Machine-learning estimates, not calculations

We ran ML-estimated DFT-HSE06 on C on N's site next to Sr on Al's site in wurtzite AlN (space group P63mc) and found that its pair binding energy for Fermi level at the valence band maximum (isolated defects minus complex) is 2.95 eV.
We ran surrogate DFT-HSE06 on the titanium-phosphorus pair (Ti_Zr–P_Hf) in ordered Hf₀.₅Zr₀.₅O₂ (space group Pc, monoclinic) (modeled as an ordered alloy) and found that its pair binding energy for Fermi level at the conduction band minimum (isolated defects minus complex) is -0.35 eV.
When the tin-calcium pair (Sn_Mg–Ca_Mg) in B1 MgO is calculated with surrogate DFT-HSE06 (remark: shallow levels aren't counted), the (−/0) charge transition level above the VBM is 6.35 eV.
When the sodium-sodium pair (Naᵢ–Naᵢ) in low quartz (SiO₂) is calculated with estimated DFT-HSE06, the pair binding energy for Naᵢ• + Naᵢ• -> (Naᵢ–Naᵢ)•• (isolated defects minus complex) is -1.08 eV.
We ran ML-DFT-HSE06 on Zr on Si's site next to interstitial C in beta-Si3N4 (space group P63/m) and found that its pair binding energy for Fermi level at the conduction band minimum (isolated defects minus complex) is -0.42 eV.
When the sodium-sodium pair (Naᵢ–Na_Zn) in zincite (ZnO) is calculated with ML-DFT-HSE06, the pair binding energy for Na_Zn′ + Naᵢ• -> (Na_Zn–Naᵢ)× (isolated defects minus complex) is 0.74 eV.
When carbon-vacancy-assisted migration of carbon-site manganese in 4H-SiC (1+ charge state) is calculated with ML-DFT-HSE06, the migration barrier is 5.47 eV.
When the zirconium-lanthanum pair (Zrᵢ–La_Zr) in m-ZrO₂ is calculated with ML-estimated DFT-HSE06, the pair binding energy for La_Zr′ + Zrᵢ′ -> (La_Zr–Zrᵢ)′′ (isolated defects minus complex) is 0.25 eV.
We ran ML-DFT-HSE06 on Al on Ca's site next to Ga on Ca's site in CaF2 (space group Fm-3m) (remark: shallow levels aren't counted) and found that its (0/2+) charge transition level above the VBM is 6.7 eV.
We ran ML-predicted DFT-HSE06 on the vacancy-titanium pair (V_N–Ti_B) in c-BN and found that its pair binding energy for Ti_B• + V_N• -> (Ti_B–V_N)•• (isolated defects minus complex) is 0.95 eV.
When the scandium-iodine pair (Sc_Ga–I_N) in wurtzite GaN (space group P6₃mc, hexagonal) is calculated with estimated DFT-HSE06, the pair binding energy for I_N•• + Sc_Ga× -> (I_N–Sc_Ga)•• (isolated defects minus complex) is 0.24 eV.
We ran ML-estimated DFT-r2SCAN on gallium-vacancy-assisted migration of gallium-site calcium in zinc-blende GaSb (4- charge state) and found that its migration barrier is 2.11 eV.
We ran surrogate DFT-HSE06 on the potassium-gallium pair (K_Ge–Ga_Ge) in diamond-cubic Ge and found that its pair binding energy for Ga_Ge′ + K_Ge• + h⁺ -> (Ga_Ge–K_Ge)• (isolated defects minus complex) is 0.99 eV.
When the yttrium-sulfur pair (Y_Hf–S_O) in monoclinic HfO₂ (space group P2₁/c, monoclinic) is calculated with ML-DFT-HSE06, the pair binding energy for S_O•••••• + Y_Hf′ -> (S_O–Y_Hf)••••• (isolated defects minus complex) is 1.65 eV.
We ran ML-estimated DFT-r2SCAN on interstitial cobalt diffusion in ordered crystalline ZnGaInO₄ (3+ charge state) and found that its migration barrier is 1.1 eV.
We ran ML-estimated DFT-HSE06 on the chlorine-carbon pair (Cl_O–C_In) in bixbyite In₂O₃ (remark: shallow levels aren't counted) and found that its (+/2+) charge transition level above the VBM is 2.42 eV.